Estimates, from a fitted model

Columns: ML-estimated optical dielectric constant; ML-estimated room-temperature thermal conductivity [W/(m K)]
In₀.₈Al₀.₂Sb (#216) | 13.6 5.0
B0.3Ga0.7N | 4.88 20.2
Cs₀.₈K₀.₂Cl | 2.52 0.69
MnFe₄P₁₂ | 19.1 11.3
BeSe₀.₅S₀.₅ | 5.3 43.1
K₇Mn₃F₁₉ | 2.14 1.52
KBa₄(AlN₂)₃ (#229) | 5.1 1.62
Fe0.03Co0.97O | 5.3 9.0